Source of all values: a machine-learned model estimating the named method's output, not calculations or measurements. Some random noise has been added.

According to ML-estimated HSE06, the pairing energy (isolated neutral defects minus neutral pair, positive if bound) for the Hf_Mo substitutional defect paired with the V_Se defect at nearest-neighbour distance in monolayer MoSe2 equals about 1.5 eV.
Note that the ML-estimated HSE06 binding energy (energy released when two neutral defects form a neutral pair) for Bi occupying one Se site next to an added Ti atom on top of the layer in monolayer WSe2 is 0.9 eV.
Based on ML-estimated HSE06, the binding energy for the first-neighbour pair formed by C substituting for O and the C_Ge substitutional defect in quartz-type GeO2 (remark: all defects neutral) is estimated at 2.2 eV.
For β-Ga2O3 with an interstitial Fe atom sitting right next to a single S interstitial (remark: all defects neutral), the pair binding energy at the ML-estimated HSE06 level of theory is about 2.7 eV.
The ML-estimated HSE06 prediction for the neutral-pair binding energy (positive when the pair is more stable than its separate neutral parts) of B occupying one Mg site next to Au on the Mg sublattice in rock-salt MgO is about 5.3 eV.
The table lists the ML-estimated HSE06 defect-defect binding energy for Ru at an interstitial site adjacent to Ni on the Be sublattice in wurtzite BeO (remark: all defects neutral) as 2.51 eV.
For a vacancy left by a missing Se atom and the Cr_Zn substitutional defect in adjacent positions in the ZnSe (F-43m) lattice (remark: all defects neutral), the defect-pair binding energy at the ML-estimated HSE06 level of theory is about 0.62 eV.
System: Na at an interstitial site trapped at a vacancy left by a missing N atom in BN (P63/mmc) (remark: all defects neutral); functional: ML-estimated HSE06; binding energy: 2.97 eV.
Applied to the nearest-neighbour pair of the W_i defect and the Y-on-Cu substitution in Cu2O (Pn-3m), ML-estimated HSE06 gives the binding energy (separated minus paired, all defects neutral) as 1.5 eV.
What does ML-estimated HSE06 give for the binding energy (neutral pair relative to its separate neutral parts, positive if bound) of one Ta atom in an interstitial position and a single B vacancy side by side in bulk hexagonal BN? 9.2 eV.
ML-estimated HSE06 | the Ca_Sc substitutional defect and a vacancy left by a missing Sc atom side by side in bixbyite Sc2O3 | binding energy (energy released when two neutral defects form a neutral pair) | -0.9 eV
Evaluating the binding energy for one In atom in place of a host Ti atom and a vacancy on the Ti sublattice in adjacent positions in the anatase TiO2 lattice (remark: all defects neutral) with ML-estimated HSE06 gives -1.1 eV.
As for an extra Ti atom between lattice sites adjacent to one B atom in an interstitial position in bulk 2H-WS2, the defect binding energy (pair and separate parts all uncharged, positive means bound) with ML-estimated HSE06 comes out at about 1.98 eV.
This section concerns CaF2 (Fm-3m) containing substitutional Ti on the Ca site and the Ti interstitial as nearest neighbours, whose binding energy (drop in energy from two distant neutral defects to one neutral pair) in ML-estimated HSE06 is 1.3 eV.
For the 1NN complex of an extra Ni atom between lattice sites with the V_O defect in HfO2 (Pca21) (remark: all defects neutral), the pairwise binding energy at the ML-estimated HSE06 level of theory is 2.3 eV.
The ML-estimated HSE06 value of the binding energy (drop in energy from two distant neutral defects to one neutral pair) for a single Cd atom replacing Y as a nearest neighbour of one Ag atom in an interstitial position in Y2O3 is 5.3 eV.
For the pair dissociation energy (energy needed to split the neutral pair into isolated neutral defects) for the first-neighbour pair formed by one Sr atom in place of a host Ga atom and Si substituting for As in In0.5Ga0.5As, with In and Ga in alternate (001) planes (the real alloy is mostly random), the ML-estimated HSE06 value is about 0.1 eV.
Result for ZnS (F-43m) with an extra vanadium atom between lattice sites sitting right next to La substituting for Zn, ML-estimated HSE06 level, binding energy (drop in energy from two distant neutral defects to one neutral pair): about 0.7 eV.
